CdHgI3: ML-estimated elastic constant c33 = 21.2 GPa

B2H: ML-estimated elastic constant c33 = 65 GPa